Estimated by a model fitted to DFT

Calculations on migration of the platinum interstitial in wurtzite BeO (space group P6₃mc, hexagonal) (singly positive) with surrogate r2SCAN yield a migration barrier of 1.19 eV.
With ML-predicted r2SCAN, we obtain for migration of the carbon interstitial in θ-Al₂O₃ (space group C2/m, monoclinic) (net charge 0) a migration barrier of 1.36 eV.
With ML-estimated HSE06, we obtain for migration of the cobalt interstitial in α-quartz GeO₂ (space group P3₁21, trigonal) (net charge 0) a migration barrier of 0.33 eV.
Calculations on migration of the cobalt interstitial in rutile SnO₂ (space group P4₂/mnm, tetragonal) (singly positive) with ML-r2SCAN yield a migration barrier of 0.43 eV.
Calculations on diffusion of oxygen-site silicon via oxygen vacancies in bixbyite Y₂O₃ (space group Ia-3, cubic) (doubly negative) with ML-r2SCAN yield a migration barrier of 3.07 eV.
With ML-estimated HSE06, we obtain for migration of the iron interstitial in α-quartz SiO₂ (space group P3₂21, trigonal) (net charge 0) a migration barrier of 0.3 eV.
With ML-predicted r2SCAN, we obtain for diffusion of scandium-site copper via scandium vacancies in bixbyite Sc₂O₃ (space group Ia-3, cubic) (net charge -5) a migration barrier of 2.03 eV.
Calculations on migration of the chlorine interstitial in 3C-SiC (space group F-43m, cubic) (triply positive) with ML-estimated HSE06 yield a migration barrier of 2.79 eV.
Calculations on migration of the hydrogen interstitial in fcc Pt (space group Fm-3m, cubic) with ML-r2SCAN yield a migration barrier of 0.63 eV.
With surrogate HSE06, we obtain for diffusion of oxygen-site nitrogen via oxygen vacancies in rhombohedral LiTaO₃ (space group R3c, rhombohedral) (singly negative) a migration barrier of 3.38 eV.
Calculations on Ru migration by the interstitial mechanism in HfSiO4 (space group I41/amd) (zircon-type, charge +3) with ML-estimated HSE06 yield a migration barrier of 1.52 eV.
Calculations on migration of the iron interstitial in cuprite Cu₂O (space group Pn-3m, cubic) (doubly positive) with surrogate r2SCAN yield a migration barrier of 0.64 eV.
With ML-r2SCAN, we obtain for W migration by the vacancy mechanism in C (space group Fd-3m) (diamond-cubic, on C's site, paired with a vacancy of C, charge -2) a migration barrier of 7.82 eV.
With estimated HSE06, we obtain for migration of the manganese interstitial in β-Si₃N₄ (space group P6₃/m, hexagonal) (singly positive) a migration barrier of 0.2 eV.
With surrogate r2SCAN, we obtain for diffusion of iridium-site platinum via iridium vacancies in fcc Ir (space group Fm-3m, cubic) a migration barrier of 2.57 eV.
Calculations on C migration by the interstitial mechanism in In2O3 (space group Ia-3) (bixbyite, charge 0) with surrogate r2SCAN yield a migration barrier of 2.12 eV.
Calculations on migration of the nitrogen interstitial in zinc-blende BAs (space group F-43m, cubic) (triply positive) with ML-HSE06 yield a migration barrier of 1.56 eV.
Calculations on migration of the manganese interstitial in rutile TiO₂ (space group P4₂/mnm, tetragonal) (doubly positive) with ML-r2SCAN yield a migration barrier of 0.84 eV.
With ML-estimated r2SCAN, we obtain for migration of the hafnium interstitial in fluorite-type CaF₂ (space group Fm-3m, cubic) (doubly positive) a migration barrier of 2.23 eV.
Calculations on migration of the antimony interstitial in zinc-blende ZnTe (space group F-43m, cubic) (triply positive) with ML-HSE06 yield a migration barrier of 1.14 eV.
Calculations on migration of the germanium interstitial in zinc-blende GaAs (space group F-43m, cubic) (doubly negative) with ML-estimated r2SCAN yield a migration barrier of 1.08 eV.
Calculations on migration of the titanium interstitial in tetragonal ZrO₂ (space group P4₂/nmc, tetragonal) (net charge +4) with estimated HSE06 yield a migration barrier of 2.39 eV.
With ML-predicted HSE06, we obtain for migration of the tantalum interstitial in hexagonal La₂O₃ (space group P-3m1, trigonal) (singly positive) a migration barrier of 1.46 eV.
With ML-predicted r2SCAN, we obtain for migration of the silicon interstitial in tetragonal SrTiO₃ (space group I4/mcm, tetragonal) (net charge 0) a migration barrier of 1.36 eV.